Properties predicted by machine learning (not first-principles results):

formula & space group & functional & lowest plasma frequency [eV] \\
\hline
WIn15Sb8P8 & C2 & ML-r2SCAN+rVV10 & 0.5 \\
Sc3PdAs4 & Cmmm & ML-r2SCAN meta-GGA & 2.5 \\
HfNi$_{3}$Pt$_{2}$ & No. 71 & ML-r2SCAN meta-GGA & 3.0 \\
ordered CuRh$_{2}$Ga$_{0.5}$Al$_{0.5}$ & No. 123 & ML-r2SCAN meta-GGA & 5.5 \\
Pd6Mg3Ni & P21/m & ML-r2SCAN meta-GGA & 3.2 \\
Mg$_{2}$Mn$_{3}$CuNi$_{5}$Ge$_{3}$ & No. 160 & ML-r2SCAN meta-GGA & 3.8 \\
Th2VGe2 & P4/mbm & ML-r2SCAN meta-GGA & 1.3 \\
SrZr$_{5}$N$_{6}$ & No. 12 & ML-r2SCAN meta-GGA & 4.5 \\
Cu$_{2}$ZnRh$_{4}$Sb$_{3}$ & No. 115 & ML-r2SCAN meta-GGA & 3.9 \\
Sr$_{2}$Sn$_{3}$Al$_{9}$ & No. 63 & ML-r2SCAN meta-GGA & 3.3 \\
MgCo$_{3}$Ge$_{7}$ & No. 167 & ML-r2SCAN meta-GGA & 2.3 \\
Sr$_{12}$TaAg$_{6}$As$_{3}$ & No. 166 & ML-r2SCAN meta-GGA & 1.2 \\
Sc$_{4}$Pd$_{3}$Au & No. 166 & ML-r2SCAN meta-GGA & 5.6 \\
SiCoNb$_{2}$ & No. 119 & ML-r2SCAN meta-GGA & 2.2 \\
Ca$_{2}$AgPd$_{3}$Pt$_{4}$ & No. 127 & ML-r2SCAN meta-GGA & 3.5 \\
LaCuAl4 & P-3m1 & ML-r2SCAN meta-GGA & 3.3 \\
Sr$_{2}$CuN & No. 63 & ML-r2SCAN+rVV10 & 0.4 \\
Mg4Pd5Bi & P4/mmm & ML-r2SCAN meta-GGA & 4.8 \\
Fe$_{7}$Pd$_{3}$ & No. 12 & ML-r2SCAN meta-GGA & 5.5 \\
Ca3Pt8Se & R3m & ML-r2SCAN meta-GGA & 3.0 \\
Co5PtW6 & Cmmm & ML-r2SCAN meta-GGA & 3.4 \\
Hf3Fe2Au & P4/mmm & ML-r2SCAN meta-GGA & 2.7 \\
Zr$_{2}$Zn$_{9}$IrRh$_{12}$ & No. 14 & ML-r2SCAN meta-GGA & 2.5 \\
Sn$_{4}$Rh$_{2}$Ir$_{3}$ & No. 12 & ML-r2SCAN meta-GGA & 2.8 \\
Sc$_{2}$NiGa$_{3}$ & No. 8 & ML-r2SCAN meta-GGA & 3.0 \\
Y$_{5}$Cu & No. 123 & ML-r2SCAN meta-GGA & 1.3 \\
ordered Ba$_{0.5}$Sr$_{0.5}$BiAs & No. 6 & ML-r2SCAN+rVV10 & 1.2 \\
Ca$_{2}$Ni$_{6}$Sb & No. 12 & ML-r2SCAN meta-GGA & 2.5 \\
Sr$_{4}$Pd$_{3}$C$_{5}$ & No. 12 & ML-r2SCAN meta-GGA & 0.9 \\
Mn$_{2}$WGa & No. 194 & ML-r2SCAN meta-GGA & 2.4 \\
Sc$_{5}$PtCu$_{4}$ & No. 123 & ML-r2SCAN meta-GGA & 4.1 \\
Ba$_{6}$Li$_{2}$Zn$_{9}$Ni$_{4}$Au$_{3}$ & No. 25 & ML-r2SCAN meta-GGA & 2.1 \\